Estimates, from a fitted model

For each compound: ML-estimated highest phonon frequency [cm-1]; ML-estimated ΔH_f [eV per atom]; ML-estimated atomic volume [Å³]; ML-estimated bulk modulus B [GPa]
CaZrO0.51S2.49 | 500 -2.31 20.0 81
hexagonal AsAuS2 (space group P6_3/mmc, hexagonal) | 380 -0.11 21.3 28.0
tetragonal Zn4P2Te (space group I-42d, tetragonal) | 340 -0.39 20.8 65
Ce0.8Pr0.2Br3 | 190 -2.26 31.1 28.8
AlAuC2 | 1300 0.24 12.87 130
KSb3Br3Cl4 | 280 -0.97 30.9 15.9
Na3Au6BrO10 | 650 -0.65 14.37 71
hexagonal hafnium trichloride (HfCl3) (space group P6_3/mcm, hexagonal) | 360 -1.95 27.6 17.7
CsCuAs2 | 260 -0.35 28.9 26.5
KTa3O8 | 980 -3.00 13.85 108
NaCr(SO4)2 | 1200 -1.86 12.20 40.7
Al0.5Ga0.5H3 | 2100 0.10 10.40 22.3
Cu3CrS3 | 400 -0.49 16.32 75
KCuS2O8 | 1300 -1.58 13.00 33.8
Cd9Hg4Te13 | 160 -0.39 33.5 40.1
Yb(OsSb3)4 | 230 -0.23 23.2 109
cubic ordered Hg0.6Mg0.4P2 (space group F-43m, cubic) | 470 -0.25 21.7 61
Si0.89Ge0.11 | 510 -0.05 20.3 93
BaMnH9 | 2000 -0.18 9.97 27.2
MnZnNb2O7 | 830 -2.58 11.59 154
Ce2MoC2 | 730 -0.45 17.14 126
Cu2PbGeS4 | 390 -0.44 20.8 57
K2PtI4 | 190 -1.06 41.5 11.0
Cs0.98K2.02NbO8 | 870 -1.59 16.71 31.5
Mn4P2O9 | 1100 -2.42 11.81 108
Ti3VGaSO6 | 680 -2.66 11.46 171
monoclinic Mg2As0.43P1.57O7 (space group C2/m, monoclinic) | 1200 -2.74 10.99 115
K4NaIO6 | 620 -1.49 16.12 44.6
Rb2KYbCl6 | 280 -2.43 32.5 19.1
KRb2AlCl6 | 410 -2.19 29.3 17.4
orthorhombic NiRh3O6 (space group Cmmm, orthorhombic) | 660 -1.00 10.36 200
CeInGe | 220 -0.68 25.2 66